Within ML-r²SCAN, monoclinic Ag$_{3}$(AsF$_{6}$)Cl$_{2}$ (C2/m) is found to have a shear modulus μ of 6 GPa.

Within ML-r²SCAN, triclinic Ir$_{6}$Ta$_{2}$C$_{8}$I$_{3}$ (P-1) is found to have a shear modulus μ of 28 GPa.

monoclinic YZrGa$_{3}$Si$_{2}$B$_{2}$ (Pm) was studied in ML-LDA, where its shear modulus μ equals 73 GPa.

trigonal LiAgMgZn$_{3}$Al$_{2}$O$_{8}$ (P321) was studied in ML-r²SCAN, where its shear modulus μ equals 50 GPa.

Within ML-r²SCAN, orthorhombic Sr$_{2}$PdPtGe$_{4}$ (Amm2) is found to have a shear modulus μ of 30 GPa.

NaBaTbBr6 (P-31c) was studied in ML-r2SCAN+rVV10, where its shear modulus μ equals 7 GPa.

Within ML-r2SCAN+U, B2CuTiO6 (P21/c) is found to have a shear modulus μ of 79 GPa.

triclinic Na$_{8}$Mg$_{3}$Ta$_{6}$Pt$_{6}$O$_{34}$ (P-1) was studied in ML-r²SCAN, where its shear modulus μ equals 63 GPa.

Within ML-r²SCAN, orthorhombic Ba$_{3}$Ga$_{2}$Ge$_{2}$ (Immm) is found to have a shear modulus μ of 25 GPa.

CoZr2S4 (Cm) was studied in ML-r2SCAN+rVV10, where its shear modulus μ equals 40 GPa.

Within ML-r²SCAN, Hf3B2C2 (R-3m) is found to have a shear modulus μ of 214 GPa.

monoclinic HfZr$_{2}$Ag$_{2}$Pd$_{2}$Sb$_{4}$ (Pm) was studied in ML-r²SCAN, where its shear modulus μ equals 36 GPa.

Within ML-r²SCAN, hexagonal Cu$_{3}$Ir$_{2}$PdNb$_{3}$ (P-62m) is found to have a shear modulus μ of 77 GPa.

cubic CuMn$_{3}$Hf$_{4}$O$_{12}$ (Im-3) was studied in ML-r²SCAN, where its shear modulus μ equals 86 GPa.

Within ML-r2SCAN+rVV10, orthorhombic Y$_{3}$AgSnSe$_{7}$ (I2$_{1}$2$_{1}$2$_{1}$) is found to have a shear modulus μ of 22 GPa.

Within ML-r²SCAN, monoclinic Ta$_{2}$Nb$_{3}$W$_{2}$ (C2/m) is found to have a shear modulus μ of 59 GPa.

tetragonal Ir$_{2}$ScRh$_{4}$Sb$_{3}$ (P-4m2) was studied in ML-r²SCAN, where its shear modulus μ equals 66 GPa.

hexagonal Zn$_{3}$Zr$_{2}$Ag$_{3}$ (P-62m) was studied in ML-r²SCAN, where its shear modulus μ equals 40 GPa.

Na6V6Cr15HgF7 (P4mm) was studied in ML-r²SCAN, where its shear modulus μ equals 45 GPa.

Within ML-r²SCAN, orthorhombic Ba$_{2}$FeO$_{3}$ (Immm) is found to have a shear modulus μ of 41 GPa.

SrGa3O5 (P-62m) was studied in ML-r2SCAN+U, where its shear modulus μ equals 51 GPa.

CsCr(SO4)2 (P1) was studied in ML-r2SCAN+U, where its shear modulus μ equals 25 GPa.

trigonal Pu$_{3}$GeS$_{2}$ (P-3m1) was studied in ML-r2SCAN+rVV10, where its shear modulus μ equals 45 GPa.

trigonal LaGaTaO$_{6}$ (P-31c) was studied in ML-r²SCAN, where its shear modulus μ equals 42 GPa.